Estimates for ideal, clean interfaces

TaS₂(0001) [P6₃/mmc] grown on Rb₂PbCl₆(111) [Fm3̄m]
functional: surrogate r2SCAN+rVV10
remark: this method failed a lab check: work of separation
work of separation: 0.22 J/m²

Ac(100) [Fm3̄m] grown on Fe₃O₄(100) [Fd3̄m]
functional: surrogate r2SCAN+rVV10
work of separation: 2.33 J/m²

P4/nmm LaSF(001) on Fd-3m MgAl2O4(100)
functional: surrogate r2SCAN+rVV10
work of separation: 1.98 J/m²

Sr₃SiO(010) [Pnma] grown on CdAs₂O₆(101̄0) [P3̄1m]
functional: surrogate r2SCAN+rVV10
work of separation: 2.77 J/m²

Fd-3m Ge(110) on P21/m HfS3(001)
functional: surrogate r2SCAN+rVV10
work of separation: 0.47 J/m²

CuBSe₂(110) [I4̄2d] grown on CuPN₂(110) [I4̄2d]
functional: surrogate r2SCAN+rVV10
work of separation: 0.65 J/m²

Ba₂ZrS₄(001) [I4/mmm] grown on Bi₁₂GeO₂₀(100) [I23]
functional: surrogate r2SCAN+rVV10
work of separation: 0.7 J/m²

I4/mmm Y2BiO2(001) on Fd-3m Ca2Ta2O7(100)
functional: surrogate r2SCAN+rVV10
remark: this method failed a lab check: work of separation
work of separation: 1.81 J/m²

Cmcm SnSe(010) on P-3m1 SrMg2N2(0001)
functional: surrogate r2SCAN+rVV10
work of separation: 0.64 J/m²

Sc₅Ge₃(101̄0) [P6₃/mcm] grown on MoO₂(100) [P4₂/mnm]
functional: surrogate r2SCAN+rVV10
work of separation: 3.29 J/m²

Fm-3m TiC(100) on Fm-3m Pt(100)
functional: surrogate r2SCAN+rVV10
work of separation: 3.78 J/m²

NiB(111) [Cmcm] grown on CaCrO₄(110) [I4₁/amd]
functional: surrogate r2SCAN+rVV10
remark: this method failed a lab check: work of separation
work of separation: 0.9 J/m²

Pt(110) [Fm3̄m] grown on SrO(100) [Fm3̄m]
functional: surrogate r2SCAN+rVV10
remark: this method failed a lab check: work of separation
work of separation: 1.39 J/m²

InPS₄(100) [I4̄] grown on CoF₂(101) [P4₂/mnm]
functional: surrogate r2SCAN+rVV10
work of separation: 0.45 J/m²

LaGa₂(101̄2) [P6/mmm] grown on Li(110) [Im3̄m]
functional: surrogate r2SCAN+rVV10
work of separation: 1.74 J/m²

ScPO₄(110) [I4₁/amd] grown on Fe₂O₃(011̄2) [R3̄c]
functional: surrogate r2SCAN+rVV10
work of separation: 0.45 J/m²

Sr(101̄0) [P6₃/mmc] grown on Nb(100) [Im3̄m]
functional: surrogate r2SCAN+rVV10
work of separation: 1.57 J/m²

Pbam Ti9Se2(010) on Pnma PtGe(011)
functional: surrogate r2SCAN+rVV10
work of separation: 2.11 J/m²

Co(0001)/GaPO₄(011̄2) interface
functional: surrogate r2SCAN+rVV10
remark: this method failed a lab check: a work of adhesion's change between two substrates
work of separation: 1.37 J/m²

Lu₂Si₂O₇(110) [C2/m] grown on Gd₃BiO₃(201̄) [C2/m]
functional: surrogate r2SCAN+rVV10
work of separation: 1.38 J/m²

Cs(110) [Im3̄m] grown on GaF₃(011̄2) [R3̄c]
functional: surrogate r2SCAN+rVV10
remark: this method failed a lab check: work of separation
work of separation: 1.25 J/m²

SrHg(100) [Pm3̄m] grown on Os(0001) [P6₃/mmc]
functional: surrogate r2SCAN+rVV10
work of separation: 2.52 J/m²

PdGa(111) [P2₁3] grown on CaSO₄(100) [Cmcm]
functional: surrogate r2SCAN+rVV10
remark: this method failed a lab check: work of separation
work of separation: 0.46 J/m²

P4/nmm PbBrF(001) on P-4m2 HgCdTe2(001) [zincblende (100)]
functional: surrogate r2SCAN+rVV10
work of separation: 0.19 J/m²